Calculated results with some random noise added

Task: estimate the approximate HSE06 result for La on Al's site next to a vacancy of O in alpha-Al2O3 (R-3c).
Answer: transition level above valence band (+1/0) 5.15 eV

Task: estimate the approximate HSE06 result for a single O atom replacing C in the first coordination shell of a single O atom replacing C in C (Fd-3m).
Answer: binding energy of the -1 complex 5.08 eV

Task: estimate the approximate HSE06 result for a nearest-neighbor pair of La in place of one Ca atom and La replacing a Ca atom in CaF2 (Fm-3m) (remark: the host may rearrange around La_Ca–La_Ca(-2); the host may rearrange around La_Ca(-2); some electrons of La_Ca(-2) may be the host's own; a lower state of La_Ca(-2) may be missing).
Answer: equilibrium binding energy at the conduction band's bottom 0.3 eV

Task: estimate the approximate r2SCAN result for interstitial As atoms with charge +5 in SnO2 (P42/mnm) (rutile).
Answer: energy barrier for diffusion (excluding formation) (along [0 0 1]) 0.9 eV

Q: What does approximate HSE06 give for a complex of a single W atom replacing In and C on the O sublattice at nearest-neighbour separation in bixbyite In2O3 (remark: a level of C_O–W_In may be missing)?
A: The transition level above valence band (+3/+1) is 1.15 eV.

Q: What does approximate HSE06 give for a complex of S at a N site and a V_N vacancy in w-AlN?
A: The +2/+1 level, VBM-referenced is 3.36 eV.

Task: estimate the approximate HSE06 result for a complex of substitutional B on the Ga site and a vacancy on the Ga sublattice at nearest-neighbour separation in wurtzite GaN (P63mc) (remark: B_Ga–v_Ga can rearrange into a lower defect).
Answer: transition level above valence band (-2/-3) 2.37 eV

Task: estimate the approximate r2SCAN result for migration of interstitial In in GaSb (F-43m) (zinc-blende, charge +1).
Answer: migration enthalpy (in all three dimensions) 1.25 eV